Compound	Space group	Theory	Result
MgO3W	Pm-3m	ML-r2SCAN	E_coh 5.71 eV atom⁻¹
AlCl5Mg	C2/c	ML-r2SCAN	effective hole mass for density of states calculations 7.1 m0
Ca3Pt21N8	P-42m	ML-r2SCAN	frequency of the highest phonon mode 758 cm-1
AlNi7	Fm-3m	ML-r2SCAN	spin polarisation at the Fermi level -68 %
Br3MnTl	P3121	ML-r²SCAN+rVV10	Debye-averaged speed of sound 1.46 km s⁻¹
Au4Zr	I4/m	ML-r2SCAN	density of states at the Fermi level 0.281 per eV per atom
Ba2Sr14Hf7TiO32	Pbam	ML-DD-r²SCANH with spin-orbit coupling	DD-r²SCANH Eg(min. direct) − Eg(fundamental) 0.014 eV
Cd4Se6Sn	Cc	ML-r²SCAN+rVV10	effective hole mass for density of states calculations 1.41 m0